formula & method & remark & n-type SBH [eV] \\
\hline
film of tetragonal FePt (001) on cubic ZnSe$_2$ (100) & ML-r2SCAN+rVV10 with HSE06 band edges & this method failed a lab check & 1.44 \\
film of face-centered cubic Al (111) on orthorhombic Zn$_2$SnO$_4$ (001) [spinel (100)] & ML-r2SCAN+rVV10 with HSE06 band edges & this method failed a lab check & -0.09 \\